Machine-learning estimates for known or invented materials

According to ML-r2SCAN+rVV10, GaCd2AgS4 [I-42m] has an orientation-averaged linear expansion coefficient α(300 K) of 5 10⁻⁶/K.

At the ML-DFT (r2SCAN) level, Ga8As7N [F-43m] shows an orientation-averaged linear expansion coefficient α(300 K) of 7 10⁻⁶/K.

At the ML-r2SCAN, quasi-harmonic to first order level, Ti2Zr6Sc [Amm2] shows an average linear CTE at 300 K (r2SCAN) of 8 10⁻⁶/K.

According to ML-r2SCAN, quasi-harmonic to first order, Ba2MgB2O6 [R-3m] has an average linear CTE at 300 K (r2SCAN) of 13 10⁻⁶/K.

According to ML-DFT (r2SCAN), ordered Si0.4Sn0.6Te2 [I41md] has an orientation-averaged linear expansion coefficient α(300 K) of 13 10⁻⁶/K.

According to ML-r2SCAN, quasi-harmonic to first order, Pd2AgFeBe3Mn2 [R-3m] has an average linear CTE at 300 K (r2SCAN) of 12 10⁻⁶/K.

At the ML-r2SCAN, quasi-harmonic to first order level, Cr3TiB8 [P6/mmm] shows an average linear CTE at 300 K (r2SCAN) of 6 10⁻⁶/K.

According to ML-DFT (r2SCAN), Hg3Cr2O6 [I4/mmm] has an orientation-averaged linear expansion coefficient α(300 K) of 10 10⁻⁶/K.